Predictions of a model fitted to DFT for materials that may not exist (not first-principles results)

[ML-DFT (r2SCAN)] Hf4Sc4TiNbAl5Ga5 [P63mc]: bulk modulus = 110 GPa
[ML-DFT (r2SCAN)] ZrPdSi2 [P21/m]: bulk modulus = 152 GPa
[ML-r2SCAN+rVV10] Ga3Bi5O8I8 [Cmm2]: bulk modulus = 32 GPa
[ML-r2SCAN+rVV10] VAcS4 [P2/m]: bulk modulus = 35 GPa